Values estimated by a neural network for materials that may not exist (not first-principles results).

When ZrGe2TePb2S7 (Cmc21) is calculated with ML-r2SCAN+rVV10 and r2SCAN, the square of the largest thickness-shear coupling factor k is 2.1 %. When HoBiO3 (R3c, no. 161) is calculated with ML-DFT-r2SCAN, the square of the largest thickness-shear coupling factor k is 58.7 %. When ZnIn3AsS4 (P1) is calculated with ML-r2SCAN+rVV10 and r2SCAN, the square of the largest thickness-shear coupling factor k is 2.9 %. We ran ML-r2SCAN and HSE06 on CaLaCuO2(BO3) (P4bm, no. 100) and found that its square of the largest thickness-shear coupling factor k is 4.4 %. When Ag2ScInSe4 (I-4, no. 82) is calculated with ML-DFT-r2SCAN, the square of the largest thickness-shear coupling factor k is 4.4 %. We ran ML-DFT-r2SCAN on AgZn2BiO4 (I-42m) and found that its square of the largest thickness-shear coupling factor k is 14.7 %. We ran ML-DFT-r2SCAN on BiIn3O6 (Pca2_1, no. 29) and found that its square of the largest thickness-shear coupling factor k is 3.8 %. When Gd5Sm3O12 (I212121) is calculated with ML-DFT-r2SCAN, the square of the largest thickness-shear coupling factor k is 0.0 %.